Estimated by a model fitted to DFT

a hexagonal MoTe2 (0001)/LuNiSb (110) stack was studied in surrogate r²SCAN+rVV10, where its work of separation W_sep equals 0.79 J m⁻².